Estimates, from a fitted model

Each compound, then its ML-estimated band gap [eV]
Zr$_3$Ga$_2$SrO$_{10}$ (Pnnm, #58) 4.98
Hg$_7$Ge$_3$Se$_{12}$S 1.21
VCo$_2$ClSe$_4$ 0.75
silver ferricyanide 4.07
TbNdS$_3$ 2.21
AgCa$_2$S$_4$As 2.37
Tm$_{0.9}$Yb$_{0.1}$VO$_4$ (I4$_1$/amd, #141) 3.76
CrLaGe$_2$O$_7$ 3.13
Zn$_{0.84}$Hg$_{0.16}$Te 1.48
PdCdCa$_3$O$_6$ 2.22
ZnSn$_{0.95}$Si$_{0.05}$Sb$_2$ 0.37
KNb$_{2.88}$Ta$_{0.12}$Te$_2$O$_{12}$ 3.53
CuMnLa$_2$O$_6$ 0.99
Co$_{0.66}$Sr$_{0.34}$O 1.82
Cu5Gd8Co4O21 1.79
In$_{0.46}$Ga$_{0.54}$As 0.78